Estimated by a model fitted to DFT

formula  method  remark  result
SrHg (100) (Pm-3m) on CaSnO3 (0001) (R-3)  ML-r²SCAN+rVV10  this method failed a lab check: work of separation  interface separation energy 1.41 J m⁻²
Fm-3m TaC(100) on Cmcm VB(001)  ML-r²SCAN+rVV10  -  interface separation energy 3.55 J m⁻²
Ba3In2O6 (001) (I4/mmm) on SnF3 (100) (Fm-3m)  ML-r²SCAN+rVV10  -  interface separation energy 1.34 J m⁻²
R-3m Ba3P2O8(0001) on Fm-3m Rb2Se(111)  ML-r²SCAN+rVV10  -  interface separation energy 0.76 J m⁻²
Pnma Cr3C2(001) on Im-3m Fe(110)  ML-r²SCAN+rVV10  -  interface separation energy 5.03 J m⁻²
CdS (100) (F-43m) on MgS (100) (Fm-3m)  ML-r²SCAN+rVV10  -  interface separation energy 0.43 J m⁻²
P21 HfZrO4(102) [ferroelectric hafnia (210)] on P63/mmc K3P(10-10)  ML-r²SCAN+rVV10  -  interface separation energy 1.03 J m⁻²
Al (110) (Fm-3m) on CuScO2 (10-10) (P63/mmc)  ML-r²SCAN+rVV10  this method failed a lab check: work of separation  interface separation energy 1.08 J m⁻²
Fm-3m GeTe(110) on Fm-3m SrCl2(111)  ML-r²SCAN+rVV10  -  interface separation energy 0.27 J m⁻²
PbTe (110) (Fm-3m) on RbNdO2 (10-14) (R-3m)  ML-r²SCAN+rVV10  -  interface separation energy 0.52 J m⁻²
ZrTe3 (10-1) (P21/m) on YMg (100) (Pm-3m)  ML-r²SCAN+rVV10  -  interface separation energy 3.09 J m⁻²
Ta4N5 (001) (I4/m) on LaZn5 (11-21) (P6/mmm)  ML-r²SCAN+rVV10  -  interface separation energy 2.2 J m⁻²
SrSn (001) (Cmcm) on HfGe2 (021) (Cmcm)  ML-r²SCAN+rVV10  -  interface separation energy 1.24 J m⁻²
Al(111) on N-ended Ta2N(−12−11) (ε-Fe2N structure)  ML-r²SCAN+rVV10  this method has passed no lab check, and failed one on pairs that react  work of interfacial separation per unit area 2.61 J m⁻²
P21/m NbSe3(001) on P-3m1 MgI2(0001)  ML-r²SCAN+rVV10  this method failed a lab check: work of separation  interface separation energy 0.21 J m⁻²
TiAlN2 (001) (P4/mmm) [rock salt (100)] on Ti2GaC (0001) (P63/mmc)  ML-r²SCAN+rVV10  -  interface separation energy 3.42 J m⁻²
Fm-3m K2PdCl6(111) on Fm-3m CaF2(111)  ML-r²SCAN+rVV10  -  interface separation energy 0.35 J m⁻²
Ta2Te3 (20-1) (C2/m) on ZrNi3 (0001) (P63/mmc)  ML-r²SCAN+rVV10  -  interface separation energy 1.44 J m⁻²
GeTe (11-20) (R3m) on GdAlO3 (100) (Pnma)  ML-r²SCAN+rVV10  -  interface separation energy 0.49 J m⁻²
PdTe2 (0001) (P-3m1) on Hf5Al3N (0001) (P63/mcm)  ML-r²SCAN+rVV10  -  interface separation energy 2.37 J m⁻²
TaB (001) (Cmcm) on W (110) (Im-3m)  ML-r²SCAN+rVV10  -  interface separation energy 5.54 J m⁻²
Ca2SiO4 (100) (Pnma) on BaBr2 (100) (Pnma)  ML-r²SCAN+rVV10  -  interface separation energy 0.63 J m⁻²
TaGe2 (0001) (P6222) on CuBS2 (103) (I-42d)  ML-r²SCAN+rVV10  this method failed a lab check: work of separation  interface separation energy 1.37 J m⁻²
YB2 (10-10) (P6/mmm) on ZrGe2 (021) (Cmcm)  ML-r²SCAN+rVV10  -  interface separation energy 3.45 J m⁻²